Neural-network predictions for known or invented materials

1. melt-quenched amorphous Al₂O₃–BaO–K₂O (58 mol% Al₂O₃, 31.9 mol% BaO, 10.1 mol% K₂O): ML-r2SCAN with HSE06's shift (remark: a learned potential made the glass; this method failed a lab check) predicted optical band gap (Tauc) 5.29 eV
2. melt-quenched amorphous TiO₂–SiO₂–ZrO₂–CaO (30 mol% TiO₂, 27 mol% SiO₂, 23 mol% ZrO₂, 20 mol% CaO): ML-r2SCAN with HSE06's shift (remark: a learned potential made the glass; this method failed a lab check) predicted optical band gap (Tauc) 4.54 eV
3. melt-quenched amorphous Si₀.₆₃Zr₀.₂₈B₀.₀₉O₁.₅₂N₀.₂₉: ML-r2SCAN with HSE06's shift (remark: a learned potential made the glass; this method failed a lab check) predicted optical band gap (Tauc) 4.60 eV
4. melt-quenched amorphous TiO₂–Al₂O₃–Ta₂O₅ (71.8 mol% TiO₂, 16 mol% Al₂O₃, 12.2 mol% Ta₂O₅): ML-r2SCAN with HSE06's shift (remark: a learned potential made the glass; this method failed a lab check) predicted optical band gap (Tauc) 4.18 eV
5. melt-quenched amorphous Y₂O₃–TiO₂–SiO₂–Ta₂O₅ (25.5 mol% Y₂O₃, 34.9 mol% TiO₂, 30.9 mol% SiO₂, 8.7 mol% Ta₂O₅): ML-r2SCAN with HSE06's shift (remark: a learned potential made the glass; this method failed a lab check) predicted optical band gap (Tauc) 4.52 eV
6. melt-quenched amorphous In₈Se₉₂ (at.%): ML-r2SCAN with HSE06's shift (remark: a learned potential made the glass; this method failed a lab check) predicted optical band gap (Tauc) 1.32 eV
7. amorphous La70Hf25Se2Ti3 oxide: ML-r2SCAN with HSE06's shift (remark: a learned potential made the glass; this method failed a lab check) predicted optical band gap (Tauc) 4.89 eV
8. melt-quenched amorphous Sc₀.₆₉Hf₀.₁₈Ca₀.₁₃O₀.₆₅N₀.₅₈: ML-r2SCAN with HSE06's shift (remark: a learned potential made the glass; this method failed a lab check) predicted optical band gap (Tauc) 3.27 eV